These calculated values have been blurred a little, so none is exact

Q: What does approximate HSE give for a W–Ba defect pair (WHf–BaHf) in monoclinic HfO2?
A: The binding energy (positive if they attract) (Ba_Hf(-1) + W_Hf(+2) → Ba_Hf–W_Hf(+1)) is 0.81 eV.